monoclinic Ni$_{2}$PdY$_{2}$ (C2/m) was studied in ML-DFT (r2SCAN), where its ε$_{2}$ at 5 eV excluding the intraband (Drude) term equals 5.87.
monoclinic Al$_{3}$Au$_{3}$Ru$_{5}$Si$_{2}$Ti$_{6}$ (P2/m) was studied in ML-DFT (r2SCAN), where its ε$_{2}$ at 3 eV excluding the intraband (Drude) term equals 20.8.
tetragonal Cu$_{3}$Ir$_{4}$O$_{11}$PbTe (I4/mmm) was studied in ML-DFT (r2SCAN), where its ε$_{2}$ at 1 eV excluding the intraband (Drude) term equals 6.7.
tetragonal CdClCs$_{4}$O$_{15}$V$_{5}$ (P4) was studied in ML-DFT (r2SCAN), where its largest squared thickness coupling factor equals 14.76 %.
Within ML-r2SCAN+U, Sr3MnTi2O9 (P63mc) is found to have a c$_{v}$ at 298 K of 0.528 J/g·K.
orthorhombic Sr$_{3}$P$_{4}$(100) with a brownmillerite-type Ca$_{2}$Al$_{2}$O$_{5}$(010) overlayer was studied in ML-r2SCAN+rVV10, where its interface dipole equals -0.49 eV.
Within ML-r2SCAN+rVV10, rhombohedral CrRhS$_{3}$ (R-3) (at a temperature of 300 K) is found to have a volumetric heat capacity at constant volume of 2.17 MJ/(m³ K).
Within ML-DFT (r2SCAN), orthorhombic Al$_{5}$Cu$_{3}$InNb$_{12}$Y (Pmmm) is found to have a width of the energy range where the principal components of Re ε differ in sign of 0.000 eV.
Within ML-DFT (r2SCAN), tetragonal Al$_{6}$GaMg (P4/mmm) is found to have a width of the energy range where the principal components of Re ε differ in sign of 0.000 eV.
Within ML-r2SCAN+U, triclinic CuHfMgO$_{4}$ (P1) is found to have an E(lowest non-FM order) − E(FM) of -21 meV per magnetic atom.
Within ML-DFT (r2SCAN), rhombohedral sodium fluoroberyllate (R-3) (at a temperature of 300 K) is found to have a volumetric heat capacity at constant volume of 2.69 MJ/(m³ K).
Within ML-r2SCAN+U, CdFeHfSb2(PO4)6 (R3) is found to have a V/N of 13.2 A^3/atom.